Estimated by a model fitted to DFT

{"compound": "hexagonal GaN", "system": "As_N-Cl_N complex", "method": "ML-estimated HSE06", "neutral complex dissociation energy [eV]": 0.15}
{"compound": "monoclinic HfO2", "system": "N occupying one O site and Cr at an interstitial site on neighbouring sites", "method": "estimated HSE06", "charge-conserving binding energy for N_O(+4) + Cr_i(+3) → N_O–Cr_i(+7) [eV]": -1.8}
{"compound": "zinc-blende InP", "system": "O_i interstitial beside the P vacancy", "method": "surrogate HSE06", "E_B (neutral) [eV]": 1.2}
{"compound": "β-Ga2O3", "system": "nearest-neighbour pair of substitutional Mo on the Ga site and the Fe_Ga substitutional defect", "method": "ML-HSE06", "reaction energy gain for Fe_Ga(-1) + Mo_Ga(0) → Fe_Ga–Mo_Ga(-1) [eV]": 0.05}